Estimates for ideal, clean interfaces

a film of FeCo(110) on Nb₃Ge(100) was studied in ML-predicted r²SCAN+rVV10, where its work of separation equals 4.15 J/m².
Within ML-predicted r²SCAN+rVV10, a film of Ta₂AlC(0001) on LaB₆(111) is found to have a work of separation of 4.33 J/m².
a film of Bi₂Ir₂O₇(100) on Ba₄As₂O(001) was studied in ML-predicted r²SCAN+rVV10 (remark: this method failed a lab check: work of separation), where its work of separation equals 2.4 J/m².
a film of CaH₂(011) on BeTe(110) was studied in ML-predicted r²SCAN+rVV10, where its work of separation equals 1.05 J/m².